Machine-learning estimates, not calculations

formula & symmetry & system & theory & result \\
\hline
diamond cubic Si & Fd-3m & Cu_i-Si_i pair & ML-predicted HSE06 & complex binding energy, Cu_i(0) + Si_i(0) → Cu_i–Si_i(0) 1.43 eV \\
hexagonal GaN & - & Ca_Ga-La_Ga pair & ML-estimated HSE06 & binding energy of the pair in charge state 0 0.22 eV \\
α-Al2O3 & R-3c & Sn substituting for Al paired with a F_i interstitial & ML-HSE06 & charge-conserving binding energy for Sn_Al(-1) + F_i(-1) → Sn_Al–F_i(-2) 0.16 eV \\
cubic InP & F-43m & C interstitial adjacent to La at a site normally held by In & ML-estimated HSE06 & energy released by the reaction La_In(0) + C_i(-1) → La_In–C_i(-1) 0.33 eV \\
zinc-blende ZnTe & - & Mn interstitial next to an interstitial Cr atom & ML-estimated HSE06 & pair binding energy at total charge -1 0.44 eV \\
alpha-quartz GeO2 & P3121 & Co_i interstitial beside Sr at a Ge site & surrogate HSE06 & reaction energy gain for Sr_Ge(-1) + Co_i(+2) → Sr_Ge–Co_i(+1) 2.73 eV \\
4H-SiC & - & substitutional P on the Si site as a nearest neighbour of the Be_C substitutional defect & ML-predicted HSE06 & energy gain upon Be_C(0) + P_Si(+1) → Be_C–P_Si(+1) 1.21 eV \\
monoclinic Ga2O3 & - & Mo_Ga-V_O pair & ML-HSE06 & binding energy (positive if they attract) (between neutral defects) 0.4 eV \\
cubic BN & - & Cl on N's site next to interstitial Na & estimated HSE06 & binding energy (positive if they attract) (Cl_N(+1) + Na_i(+1) → Cl_N–Na_i(+2)) -0.22 eV \\
monoclinic ZrO2 & - & Y-on-Zr substitution adjacent to Na on the Zr sublattice & surrogate HSE06 & pair binding energy at total charge 0 0.59 eV \\
α-quartz SiO2 & - & complex of Al replacing a Si atom and a Fe atom at an interstitial site & ML-predicted HSE06 & association energy for Al_Si(-1) + Fe_i(+1) → Al_Si–Fe_i(0) 1.38 eV \\
monoclinic HfO2 & - & first-neighbour pair formed by substitutional Nb on the Hf site and the Zr-on-Hf substitution & ML-HSE06 & binding energy (positive if they attract) (Fermi level at the conduction band's bottom) -0.09 eV \\